Surrogate-model predictions

We ran ML-r2SCAN+rVV10 on Ca(001)/C-terminated WC(0001) (remark: this method has passed no lab check, and failed one on pairs that react) and found that its reversible work per unit area to separate the interface into two free surfaces is 3.63 J m⁻².
We ran ML-r2SCAN+rVV10 on monoclinic Y₂SiO₅(111̄) grown on cubic Mg₂Sn(111) and found that its work per unit area to separate the interface into two free surfaces is 1.08 J m⁻².
When Cu(111)/KMgF₃(110) is calculated with ML-r2SCAN+rVV10 (remark: this method failed a lab check: a work of adhesion's change between two substrates), the reversible work per unit area to separate the interface into two free surfaces is 0.49 J m⁻².
We ran ML-r2SCAN+rVV10 on cubic HoTl(100) grown on tetragonal In(110) and found that its work per unit area to separate the interface into two free surfaces is 2.08 J m⁻².
When cubic CdF₂(110) grown on orthorhombic BiGaO₃(001) is calculated with ML-r2SCAN+rVV10, the work per unit area to separate the interface into two free surfaces is 0.97 J m⁻².
When P4/mbm Hf3Si2(100) on Pm-3m MgAg(110) is calculated with ML-r2SCAN+rVV10, the work per unit area to separate the interface into two free surfaces is 2.36 J m⁻².
We ran ML-r2SCAN+rVV10 on Pmmn Ag3Sn(021) on P-6m2 LiPd(10-11) and found that its work per unit area to separate the interface into two free surfaces is 2.12 J m⁻².
We ran ML-r2SCAN+rVV10 on cubic Ni₃Ge(100) grown on orthorhombic CaTiO₃(010) (remark: this method failed a lab check: work of separation) and found that its work per unit area to separate the interface into two free surfaces is 2.27 J m⁻².
When orthorhombic LaRh(010) grown on orthorhombic NiSb₂(110) is calculated with ML-r2SCAN+rVV10, the work per unit area to separate the interface into two free surfaces is 2.51 J m⁻².
We ran ML-r2SCAN+rVV10 on tetragonal YSi₂(001) grown on cubic Co(111) and found that its work per unit area to separate the interface into two free surfaces is 3.39 J m⁻².
When P-6m2 WN(10-10) on Immm Na2PtO2(011) is calculated with ML-r2SCAN+rVV10 (remark: this method failed a lab check: work of separation), the work per unit area to separate the interface into two free surfaces is 0.82 J m⁻².
We ran ML-r2SCAN+rVV10 on cubic LaZn(111) grown on hexagonal Na₃Sb(101̄0) (remark: this method failed a lab check: work of separation) and found that its work per unit area to separate the interface into two free surfaces is 0.9 J m⁻².
When cubic YZn(100) grown on hexagonal NbGe₂(0001) is calculated with ML-r2SCAN+rVV10, the work per unit area to separate the interface into two free surfaces is 2.98 J m⁻².
We ran ML-r2SCAN+rVV10 on orthorhombic Sr₂Nb₂O₇(010) grown on rhombohedral KSmS₂(101̄4) and found that its work per unit area to separate the interface into two free surfaces is 0.77 J m⁻².
When cubic GaP(110) grown on tetragonal AgAlS₂(110) is calculated with ML-r2SCAN+rVV10, the work per unit area to separate the interface into two free surfaces is 0.73 J m⁻².
When Im-3m Ta(110) on Im-3m Cs(100) is calculated with ML-r2SCAN+rVV10, the work per unit area to separate the interface into two free surfaces is 0.87 J m⁻².
We ran ML-r2SCAN+rVV10 on hexagonal VP(101̄0) grown on cubic PaIr₃(110) and found that its work per unit area to separate the interface into two free surfaces is 3.9 J m⁻².
When cubic Ni₃Si(110) grown on hexagonal Ba₄Ta₂O₉(101̄0) is calculated with ML-r2SCAN+rVV10 (remark: this method failed a lab check: work of separation), the work per unit area to separate the interface into two free surfaces is 0.84 J m⁻².
We ran ML-r2SCAN+rVV10 on hexagonal Co(0001) grown on hexagonal InN(0001)A (remark: this method failed a lab check: work of separation) and found that its work per unit area to separate the interface into two free surfaces is 2.9 J m⁻².
We ran ML-r2SCAN+rVV10 on rhombohedral NaTmS₂(0001) grown on cubic GaAs(110) and found that its work per unit area to separate the interface into two free surfaces is 0.27 J m⁻².
When orthorhombic Cs₂Se₃(010) grown on tetragonal SrO₂(001) is calculated with ML-r2SCAN+rVV10, the work per unit area to separate the interface into two free surfaces is 0.28 J m⁻².
We ran ML-r2SCAN+rVV10 on cubic Co₂FeSi(110) grown on orthorhombic SrHfO₃(001) (remark: this method failed a lab check: work of separation) and found that its work per unit area to separate the interface into two free surfaces is 1.92 J m⁻².
When orthorhombic NiSb₂(010) grown on tetragonal MnIr(110) is calculated with ML-r2SCAN+rVV10, the work per unit area to separate the interface into two free surfaces is 2.63 J m⁻².
We ran ML-r2SCAN+rVV10 on monoclinic Ta₂O₅(100) grown on cubic GaP(110) and found that its work per unit area to separate the interface into two free surfaces is 0.38 J m⁻².